Surrogate-model predictions for known or invented materials.

When URh5Sn (P63/mmc) is calculated with ML-r2SCAN, the predicted E$_{g}$ is 0.0 eV.

When BeAlCrO4 (Pnma) is calculated with ML-r2SCAN+U, the average electron effective mass is 5 m₀.

We ran ML-r2SCAN on As and S on each other's sites in Ga5As2PS3 (Pmm2) (charge: 0) and found that its ΔE for site exchange of a nearby atom pair is 0.6 eV.

We ran ML-r2SCAN on CoBeB (P-62m) and found that its predicted E$_{g}$ is 0.0 eV.

When a-Se$_{49}$Te$_{35}$P$_{12}$Ge$_{4}$ is calculated with ML-r2SCAN+rVV10 (remark: a learned potential made the glass), the gravimetric density is 4.7 g/cm^3.

We ran ML-HSE06 on Sn on N's site in Hf2ON2 (P1) (remark: further charges may be stable) and found that its (+1/0) level relative to the valence band maximum is 2.1 eV.

We ran ML-r2SCAN on Ba$_{2}$Ga (Pnma) and found that its free-carrier plasma frequency is 1.6 eV.

We ran ML-r2SCAN, quasi-harmonic to first order on Y7In3N2 (I4/mmm) and found that its r²SCAN orientation-averaged coefficient of linear thermal expansion at room temperature is 10 ppm/°C.